# ML estimates for real and hypothetical materials (not simulated directly)

Mg2Al3CrS8 in R-3m was studied in ML-DFT (r2SCAN), where its B equals 87 GPa. ordered BeSe$_{0.2}$S$_{0.8}$ in I-4m2, no. 119 was studied in ML-DFT (r2SCAN), where its phonon contribution to the Helmholtz free energy (T = 100 K) equals 71.5 meV atom⁻¹. Ag1 Cd1 O4 V1 in Pnma, no. 62 (at 300 K) was studied in ML-DFT (r2SCAN), where its median group speed of heat-conducting phonon modes equals 1.87 km/s. Within ML-DFT (r2SCAN), ScSnSbO6 in P-31c (at 300 K) is found to have an anharmonic linewidth/frequency (heat-capacity-weighted, %) of 1.02. Ti2NbIn2 in C2/m was studied in ML-DFT (r2SCAN), where its largest principal value of ω$_p$ equals 3.24 eV. Within ML-hybrid DFT (HSE06), C$_8$H$_8$CuN$_6$O$_4$ in P2$_1$/c, no. 14 is found to have a predicted minimum vertical gap between the valence and conduction bands of 3.61 eV. Al1 F6 Ge1 Rb1 in Pnma, no. 62 was studied in ML-DFT (r2SCAN), where its v$_m$ equals 2.59 km/s. Within ML-hybrid DFT (HSE06), Ca2 Cd3 Sr1 Te6 in C2/m, no. 12 is found to have a predicted minimum vertical gap between the valence and conduction bands of 1.93 eV. Ba1 Cu1 Rh1 Ti1 in R3m, no. 160 was studied in ML-DFT (r2SCAN), where its first (lowest) plasmon energy equals 8.9 eV. Within ML-DFT (r2SCAN), Ge1 Pd9 Sc2 in P4/mmm, no. 123 is found to have a crystal binding energy relative to isolated atoms of 4.77 eV/atom. Within ML-DFT (r2SCAN), Al2 In7 Mn1 Sn7 Zr7 in Cmcm, no. 63 is found to have a stiffness matrix element C$_{11}$ of 169 GPa. Within ML-DFT (r2SCAN), Al2 Au1 La3 in P-3m1, no. 164 is found to have a K/μ of 2.94. Ba1 Ga1 Mg1 Sn2 in I-4m2, no. 119 was studied in ML-DFT (r2SCAN), where its optical reflectivity R at 633 nm equals 54.7 %. Ba1 Pd3 Si5 in Fddd, no. 70 was studied in ML-DFT (r2SCAN) (remark: probably metallic, and in good metals electrons carry most of the heat), where its minimal lattice thermal conductivity (k$_{min}$) equals 0.83 W m⁻¹ K⁻¹. Within ML-DFT (r2SCAN), Mg4Cu4AuO3F12 in I-4m2 is found to have an electron eff. mass (ab plane) of 4.1 m_e. C4H10O2CrGe in Ima2 was studied in ML-r2SCAN+rVV10 shifted to the HSE06 gap, where its optical constant n at 589 nm equals 1.81.